* CsSc3In2Se6 in P-1: ML-r²SCAN E_f -1.54 eV/atom
* Pt2IrO6 in P42/mnm: ML-r²SCAN modulus of rigidity (G) 89 GPa
* YZr2Si in Cmcm: ML-r²SCAN, quasi-harmonic to first order α_V/3 at room temperature (r2SCAN) 8.1 ppm/K
* zinc oxide (000-1) with a ScGa3 overlayer: ML-r²SCAN specific interfacial energy -4.02 J/m^2
* β-AlGaO3/β-AlIn0.5Ga0.5O3, coherently strained to (001)-oriented β-AlIn0.5Ga0.5O3: an ML model of a dielectric-dependent hybrid + SOC (remark: this method failed a lab check) valence band step from β-AlIn0.5Ga0.5O3 to β-AlGaO3 -0.07 eV
* CdBaS2 in Pmc2_1, Ba-on-S antisite defect: ML-HSE06 (remark: further charges may be stable) ε(0/-1) − E_v 2.51 eV
* Na2TiCl6 in R-3: ML-r²SCAN+rVV10 E_f -2.01 eV/atom
* RbAg(NO3)2 in C2/m: ML-r²SCAN bulk modulus B 23.3 GPa
* Sc2Zn3Cu in R-3m: ML-r²SCAN predicted energy gap 0.00 eV
* CeRe4Ti2N9 in Cmcm: ML-r²SCAN E_f -0.88 eV/atom
* Bi3AuO6 in P2/m, (101) surface: ML-r²SCAN ionisation energy 5.33 eV
* YWN3 in P2_1/m, Si substituting for W: ML-r²SCAN with HSE06 band edges (remark: further charges may be stable) ε(+1/0) − E_v 0.65 eV
* HfSiS/molybdenum ditelluride monolayer junction: ML-r²SCAN+rVV10 work of separation without relaxation 0.32 J/m^2
* Ca2YZn3 in P4/mmm: ML-r²SCAN modulus of rigidity (G) 29.2 GPa
* orthorhombic palladium tetrafluoride (110) grown on rhombohedral aluminum fluoride (01-12): ML-r²SCAN+rVV10 (remark: this method failed a lab check) work of interfacial separation 1.01 J/m^2
* BaGe6O13 in C2/m: ML-r²SCANh (remark: without LO-TO splitting) highest Γ-point phonon frequency 909 1/cm
* Y2OSe in R-3m: ML-r²SCAN intraband plasma frequency 2.44 eV
* MgMnPb2O6(0 0 1) in C2/c, from the bulk band edges: ML-HSE06 ionisation energy 5.82 eV
* CsTbZnSe3 in Cmcm, N on Se's site: ML-r²SCAN+rVV10 with HSE06 band edges (remark: further charges may be stable; 4f levels left out) ε(0/-1) − E_v 0.43 eV
* potassium nitrate (KNO3) in P3_1, (21-30) slab: ML-r²SCAN+rVV10 specific surface energy 0.27 J/m^2
* Ti2SiO6 in C2/c, Sc on Ti's site: ML-HSE06 (remark: further charges may be stable) ε(+1/0) − E_v 0.60 eV
* CdV4O10 in Pmm2: ML-r²SCAN+U hole effective mass m_p* 7.3 m_e
* Na-Ta-La-O glass (cation ratio Na:Ta:La = 62:30:8): ML-r²SCAN with HSE06's shift (remark: a learned potential made the glass; this method failed a lab check) predicted optical band gap (Tauc) 4.94 eV
* fcc palladium(110) grown on PdNiO2(01-12) (R-3m), lattice match 2: ML-r²SCAN+rVV10 (remark: this method failed a lab check) work of interfacial separation 2.19 J/m^2